Approximate values from a learned model for possibly hypothetical materials.

formula; space group; theory; remark; predicted bandgap [eV]
LiPr₃NiO₆; R-3c; ML-DFT-HSE06; 4f levels left out; 4.61
LiHfON; I4₁md; ML-DD-RSH-CAM with spin-orbit coupling; -; 3.84
Y4Cr2Si2O13; P31; ML-GW (G₀W₀@r2SCAN); -; 4.68
Er₂Te₄O₁₁; C2/c; ML-DFT-HSE06; 4f levels left out; 4.63
Ho₂SiO₄Se; Pbcm; ML-DFT-HSE06; 4f levels left out; 3.62
Zn₂Al₂S₅; C2; ML-DFT-HSE06; -; 3.97
Sr₆RhCu; P-31c; ML-DFT-HSE06; -; 0.00
NaScCr₂O₈; I-4m2; ML-DFT-HSE06; -; 3.19
GaGe₃Sb; Cc; ML-DFT-HSE06; -; 0.61
CsScBeTe₃; Cmcm; ML-GW (G₀W₀@HSE06); -; 2.23
KInTeS; I4/mcm; ML-HSE06+D3; -; 2.36
CoCr₈Hf₇F₄₈; P-1; ML-DFT-HSE06; -; 1.69